Approximate values: calculated results with some random noise added.

Approximate r2SCAN with HSE06 band edges predicts the hole barrier for the iridium monosilicide/aluminum arsenide (001) contact (remark: this method failed a lab check: a barrier's change between two contacts on one III–V crystal; this method failed a lab check: a barrier's change between two nitrides or other such compounds on Si or Ge) to be 0.78 eV.
With the approximate r2SCAN+rVV10 with HSE06 band edges functional, the conduction offset (film less substrate) for a film of I4/mcm potassium azide (100) on P21/m vanadium pentoxide (001) works out to about 4.61 eV.
The approximate HSE06 hybrid DFT number for the metastable transition level above valence band (+1/0) of the complex formed by C substituting for O and Cl substituting for O (C_O–Cl_O) in monoclinic zirconia (remark: a level of C_O–Cl_O may be missing) is about 2.65 eV.
Evaluating the electron barrier from the lower sheet into the upper for LaOBr on SiH with approximate r2SCAN+rVV10 with HSE06 band edges gives about 0.5 eV.
